Machine-learning estimates, not calculations

YN(100)/AgGaTe2(110) junction; ML-estimated r2SCAN+rVV10; work of separation 0.63 J/m²
Fm-3m Ni(111) on P63mc GaN(0001)A; ML-estimated r2SCAN+rVV10 (remark: this method failed a lab check: work of separation); work of separation 3.42 J/m²
V2AlC(0001)/BiSe2(100) junction; ML-estimated r2SCAN+rVV10 (remark: this method failed a lab check: work of separation); work of separation 3.45 J/m²
NbB2(10-11)/ZrSi2(001) junction; ML-estimated r2SCAN+rVV10; work of separation 2.59 J/m²
Cr5B3(001)/Nb3Au(100) junction; ML-estimated r2SCAN+rVV10; work of separation 5.38 J/m²
LaMg3(110)/Ti2AlC(0001) junction; ML-estimated r2SCAN+rVV10; work of separation 2.68 J/m²
Cd(0001) on PbF2(111) (fluorite structure); ML-estimated r2SCAN+rVV10 (remark: this method failed a lab check: a work of adhesion's change between two substrates); work of separation 0.41 J/m²
P63/m Ti3Se4(10-10) on P21/c MoO2(10-1); ML-estimated r2SCAN+rVV10; work of separation 1.73 J/m²